Machine-learning estimates, not calculations

crystal  functional  remark  work of separation W_sep [J m⁻²]
Fm-3m Pb(100) on Pbca ZnAs(100)  ML-estimated r2SCAN+rVV10  this method failed a lab check: work of separation  0.64
AgAlTe₂(110) covered by SnWO₄(010)  ML-estimated r2SCAN+rVV10  -  0.21
Sr₂Nb₅O₉(001) covered by TbAs(100)  ML-estimated r2SCAN+rVV10  -  1.79
BiOI(001) covered by InP(110)  ML-estimated r2SCAN+rVV10  -  0.25
NaH(100) covered by ScAlN₂(010) [wurtzite (10-10)]  ML-estimated r2SCAN+rVV10  -  1.02
Nb₄AlC₃(0001) covered by W₅Si₃(101)  ML-estimated r2SCAN+rVV10  -  4.64
Rh(001)/FeB-structured ZrSi(210) interface  ML-estimated r2SCAN+rVV10  this method has passed no lab check, and failed one on pairs that react  5.04
RbDyS₂(0001) covered by RbHoSe₂(112̄0)  ML-estimated r2SCAN+rVV10  -  0.27
RbI(100) covered by Ta₂B(001)  ML-estimated r2SCAN+rVV10  this method failed a lab check: work of separation  0.44
InPO₄(011) covered by CdP₂(100)  ML-estimated r2SCAN+rVV10  -  0.82
Pnma CaZrO3(100) on Fm-3m NaCl(100)  ML-estimated r2SCAN+rVV10  -  0.49
CuCl(110) covered by ZrS₃(001)  ML-estimated r2SCAN+rVV10  -  0.53
hexagonal GaN(0001)A covered by Pt₃Si(110)  ML-estimated r2SCAN+rVV10  this method failed a lab check: work of separation  3.23
Pb(111)/M′-fergusonite-structured YTaO₄(1̄11) interface  ML-estimated r2SCAN+rVV10  this method failed a lab check: a work of adhesion's change between two substrates  0.39
P4/nmm Ta2Se(001) on I-42d SiO2(110)  ML-estimated r2SCAN+rVV10  this method failed a lab check: work of separation  0.64
InGaP₂(100) [zincblende (110)] covered by Nb(110)  ML-estimated r2SCAN+rVV10  this method failed a lab check: work of separation  2.8